Machine-learning estimates, not calculations

P-6m2 MoP(10-10) on P63/mmc VP(10-10) by ML-r2SCAN+rVV10 => W_sep 2.9 J/m^2
P21/m Nb2Se3(10-1) on F-43m ScNiBi(110) by ML-r2SCAN+rVV10 (remark: this method failed a lab check: work of separation) => W_sep 0.88 J/m^2
silver bromide (100) (Fm-3m) on top of silicon carbide (100) (F-43m) by ML-r2SCAN+rVV10 => W_sep 2.11 J/m^2
P4/nmm CuMnAs(001) on C2/m TaSb2(10-1) by ML-r2SCAN+rVV10 => W_sep 1.98 J/m^2
LiZn(111) (Fd-3m) on top of LiGa(100) (Fd-3m) by ML-r2SCAN+rVV10 => W_sep 1.45 J/m^2
P63/mmc Ti3SiC2(0001) on Fm-3m LaMg3(110) by ML-r2SCAN+rVV10 => W_sep 2.79 J/m^2
gallium arsenide (110) (F-43m) on top of lead chlorofluoride (001) (P4/nmm) by ML-r2SCAN+rVV10 => W_sep 0.21 J/m^2
Pm-3n V3Ge(100) on Cmc21 Cs2S3(110) by ML-r2SCAN+rVV10 (remark: this method failed a lab check: work of separation) => W_sep 1.05 J/m^2